These calculated values have been blurred a little, so none is exact

Task: estimate the approximate HSE06 result for N on O's site next to interstitial Na in α-quartz SiO2.
Answer: thermodynamic charge transition level (+1/0) from the valence band 2.5 eV

Q: What does approximate HSE06 give for the H_i defect immediately neighbouring a single H interstitial in h-BN (P63/mmc)?
A: The 0/-2 ionization level above the VBM is 5.04 eV.

Task: estimate the approximate HSE06 result for a Si_Al substitution beside substitutional nitrogen on the oxygen sublattice in alpha-Al2O3.
Answer: fixed-charge binding energy (q = 0) 1.21 eV

Q: What does approximate HSE06 give for a vacant O site as a nearest neighbour of Ta substituting for Zr in monoclinic ZrO2?
A: The transition level above valence band (+1/0) is 3.9 eV.

Task: estimate the approximate HSE06 result for S at a site normally held by O directly beside Al on the Zn sublattice in wurtzite ZnO.
Answer: equilibrium binding energy at mid-gap -0.68 eV

Q: What does approximate HSE06 give for Ga on the Sn sublattice and the Nb-on-Sn substitution on neighbouring sites in rutile SnO2 (P42/mnm)?
A: The binding energy for E_F pinned at the valence band's top is -0.18 eV.

Q: What does approximate HSE06 give for a single Zr atom replacing Hf directly beside an interstitial F atom in m-HfO2 (remark: Zr_Hf–F_i can rearrange into a lower defect; F_i can rearrange into a lower defect)?
A: The defect-pair binding energy for Zr_Hf(0) + F_i(-1) → Zr_Hf–F_i(-1) is 0.36 eV.

Task: estimate the approximate HSE06 result for Al on the Zn sublattice with substitutional Si on the Ga site as its nearest neighbour in InGaZnO4 (P2/m) (an ordered alloy).
Answer: neutral binding energy -0.03 eV

Task: estimate the approximate HSE06 result for the nearest-neighbour pair of the Ge monovacancy and the O_i defect in diamond-cubic Ge.
Answer: E(-1/-2) − E_VBM 1.13 eV

Task: estimate the approximate r2SCAN result for As_i [-1] in C (diamond-cubic) (remark: The program warned of excitonic_instability at the lowest form or on the highest hop, so an electronic state may not be the lowest; At the highest saddle the closed shell isn't the lowest electronic state; If the spin changes on the way, to 2 unpaired electrons, the barrier in r2SCAN could be as low as 7.31 eV; If the spin changes on the way, to 2 unpaired electrons, the barrier in HSE06 could be as low as 7.57 eV).
Answer: migration enthalpy (in all three dimensions) 7.69 eV

Q: What does approximate HSE06 give for a complex of substitutional In on the Ga sublattice and S in place of one As atom in zinc-blende GaAs?
A: The binding energy (positive if they attract) (between neutral defects) is 0.2 eV.

Task: estimate the approximate HSE06 result for an Al atom occupying a Zr site paired with Sc on the Hf site in HfZrO4 (Pc) (an ordered alloy) (remark: the host may rearrange around Al_Zr–Sc_Hf(0); Al_Zr–Sc_Hf can rearrange into a lower defect).
Answer: (0/-2) level measured from the valence band maximum 1.33 eV

Task: estimate the approximate HSE06 result for a nearest-neighbor pair of an extra, interstitial N atom and S on the Si site in diamond cubic Si (Fd-3m).
Answer: binding energy when E_F lies at the valence band's top 0.79 eV

Task: estimate the approximate r2SCAN result for mobile interstitial Ta, q = 0 in bulk 2H-WS2 (unpaired electrons: 5) (remark: If the spin changes on the way, to 1 unpaired electrons, the barrier in r2SCAN could be as low as 1.19 eV; If the spin changes on the way, to 1 unpaired electrons, the barrier in HSE06 could be as low as 1.63 eV; If the spin changes on the way, to 3 unpaired electrons, the barrier in r2SCAN could be as low as 1.25 eV; If the spin changes on the way, to 3 unpaired electrons, the barrier in HSE06 could be as low as 1.65 eV).
Answer: migration barrier (within the (0 0 1) plane) 2.34 eV

Q: What does approximate r2SCAN give for vacancy-mediated Zn diffusion in GaSb (F-43m) (zinc-blende, on Ga's site, paired with a vacancy of Ga, charge -4) (remark: The guest and the vacancy have formal charges of one sign, so they may repel, and be kept together only by the definition)?
A: The diffusion barrier (in all three dimensions) is 1.92 eV.

Q: What does approximate HSE06 give for interstitial hydrogen diffusion in SnO (P4/nmm) (tetragonal, charge +1)?
A: The migration barrier (within the (0 0 1) plane) is 0.54 eV.

Task: estimate the approximate HSE06 result for a single Al atom replacing Si and interstitial C side by side in 4H-SiC.
Answer: binding energy (positive if they attract) (Fermi level at the conduction band's bottom) -0.82 eV

Task: estimate the approximate HSE06 result for the C_P substitutional defect and substitutional P on the In site on neighbouring sites in zinc-blende InP (F-43m).
Answer: pair binding energy at total charge -1 0.11 eV

Q: What does approximate HSE06 give for Mn at a Ga site beside As in place of one N atom in α-GaN?
A: The (0/-1) level measured from the valence band maximum is 2.06 eV.

Q: What does approximate HSE06 give for the nearest-neighbour pair of Al occupying one Si site and C on the Si sublattice in beta-Si3N4?
A: The binding energy of the pair in charge state -2 is -0.23 eV.

Task: estimate the approximate r2SCAN result for Pt_i(+2) in rhombohedral LaAlO3.
Answer: hopping barrier for long-range diffusion (in all three dimensions) 3.51 eV

Q: What does approximate HSE06 give for Br(i) carrying total charge -1 in bixbyite Sc2O3 (remark: In r2SCAN a form with the displaced host atom further from the guest, or the host further rearranged, lies up to 1.2 eV below the lowest compact form)?
A: The diffusion barrier (in all three dimensions) is 1.48 eV.

Q: What does approximate r2SCAN give for Br_int [-1] in YOF (rhombohedral) (remark: In r2SCAN a form with the displaced host atom further from the guest, or the host further rearranged, lies up to 0.3 eV below the lowest compact form)?
A: The migration enthalpy (within the (0 0 1) plane) is 0.44 eV.

Task: estimate the approximate HSE06 result for the nearest-neighbour pair of Y occupying one La site and Si at a site normally held by La in hexagonal La2O3 (P-3m1).
Answer: stabilization energy of the pair in Si_La(+1) + Y_La(0) → Si_La–Y_La(+1) 0.64 eV